Output of a DFT surrogate for known or invented materials (not first-principles results)

We ran ML-DFT (r2SCAN) on Fr3La(AsO4)2 (P-3m1, trigonal) and found that its m_e* is 0.4 m_0.